Surrogate-model predictions

At the estimated r2SCAN+rVV10 level, cubic LuIr₂(110) on cubic Cu(111) shows an ideal work of separation of 3.62 J/m².

According to estimated r2SCAN+rVV10, Pm-3m SrHg(110) on Pm-3m CoGa(110) has an ideal work of separation of 1.93 J/m².

According to estimated r2SCAN+rVV10, tetragonal PdHg(111) on orthorhombic InOF(101) (remark: this method failed a lab check: work of separation) has an ideal work of separation of 0.88 J/m².

According to estimated r2SCAN+rVV10, cubic CuI(110) on tetragonal AgGaSe₂(101) has an ideal work of separation of 0.22 J/m².

According to estimated r2SCAN+rVV10, orthorhombic Y₃Ge₄(001) on tetragonal K₂HgO₂(110) (remark: this method failed a lab check: work of separation) has an ideal work of separation of 1.69 J/m².

At the estimated r2SCAN+rVV10 level, I4/mmm VNi3(001) on Pm-3m TmAu(111) shows an ideal work of separation of 3.34 J/m².

According to estimated r2SCAN+rVV10, P6/mmm BaAg5(0001) on P63/mmc Ti2AlN(0001) has an ideal work of separation of 3.17 J/m².

According to estimated r2SCAN+rVV10, cubic Rb₂O(111) on orthorhombic RuAl₂(001) has an ideal work of separation of 0.54 J/m².

At the estimated r2SCAN+rVV10 level, tetragonal Zr₅Te₄(110) on orthorhombic OsP₂(001) (remark: this method failed a lab check: work of separation) shows an ideal work of separation of 1.71 J/m².

At the estimated r2SCAN+rVV10 level, cubic LaRh₂(100) on tetragonal In(001) shows an ideal work of separation of 2.6 J/m².

At the estimated r2SCAN+rVV10 level, cubic Nb(100) on cubic Ni(100) shows an ideal work of separation of 4.39 J/m².

According to estimated r2SCAN+rVV10, cubic ThN(111) on hexagonal Er(0001) has an ideal work of separation of 3.64 J/m².

At the estimated r2SCAN+rVV10 level, hexagonal Nb₄AlC₃(0001) on cubic Co₂FeAl(100) shows an ideal work of separation of 5.17 J/m².

According to estimated r2SCAN+rVV10, cubic ZrRh₃(110) on rhombohedral PdCoO₂(011̄2) has an ideal work of separation of 2.9 J/m².

At the estimated r2SCAN+rVV10 level, tetragonal VNi₃(112) on hexagonal Os(0001) shows an ideal work of separation of 5.58 J/m².

According to estimated r2SCAN+rVV10, monoclinic TaTe₂(201̄) on rhombohedral Zr₃O(0001) has an ideal work of separation of 1.88 J/m².

According to estimated r2SCAN+rVV10, tetragonal ZnAl₂Se₄(001) on cubic Pr₂O₃(100) has an ideal work of separation of 1.56 J/m².

At the estimated r2SCAN+rVV10 level, cubic ThTe(110) on tetragonal ZnSnP₂(110) (remark: this method failed a lab check: work of separation) shows an ideal work of separation of 1.84 J/m².

At the estimated r2SCAN+rVV10 level, a film of K(110) on Zr-terminated ZrB₂(0001) (remark: this method has passed no lab check, and failed one on pairs that react) shows an ideal work of separation of 1.3 J/m².

According to estimated r2SCAN+rVV10, cubic LuIr₂(110) on orthorhombic Sr₃GeO(100) (remark: this method failed a lab check: work of separation) has an ideal work of separation of 2.42 J/m².

At the estimated r2SCAN+rVV10 level, orthorhombic BaPd(010) on monoclinic Ta₂Se₃(101̄) shows an ideal work of separation of 0.97 J/m².

According to estimated r2SCAN+rVV10, tetragonal Ti₃Ge(110) on cubic GeTe(110) (remark: this method failed a lab check: work of separation) has an ideal work of separation of 1.83 J/m².

At the estimated r2SCAN+rVV10 level, cubic Li₂S(111) on hexagonal CdS(101̄0) shows an ideal work of separation of 0.67 J/m².

At the estimated r2SCAN+rVV10 level, hexagonal WN(0001) on trigonal HfS₂(0001) (remark: this method failed a lab check: work of separation) shows an ideal work of separation of 1.54 J/m².

At the estimated r2SCAN+rVV10 level, orthorhombic V₂C(010) on trigonal Ti₆O(0001) shows an ideal work of separation of 5.06 J/m².

According to estimated r2SCAN+rVV10, cubic SrF₂(110) on tetragonal AlGaAs₂(112) [zincblende (110)] has an ideal work of separation of 0.91 J/m².

According to estimated r2SCAN+rVV10, rhombohedral Ni₃C(101̄4) on hexagonal Zr₅Ge₃(101̄0) has an ideal work of separation of 4.43 J/m².

According to estimated r2SCAN+rVV10, Fm-3m ZrO2(110) on Pnma P2O5(100) has an ideal work of separation of 0.54 J/m².

According to estimated r2SCAN+rVV10, Co(0001) on BeO(10−10) (wurtzite structure) (remark: this method failed a lab check: a work of adhesion's change between two substrates) has an ideal work of separation of 0.87 J/m².

According to estimated r2SCAN+rVV10, cubic Ge(111) on cubic GaP(111)B has an ideal work of separation of 1.89 J/m².

According to estimated r2SCAN+rVV10, rhombohedral Sb(0001) on rhombohedral MnTiO₃(0001) (remark: this method failed a lab check: work of separation) has an ideal work of separation of 0.56 J/m².

According to estimated r2SCAN+rVV10, hexagonal Co(101̄0) on cubic LuMg(111) has an ideal work of separation of 3.36 J/m².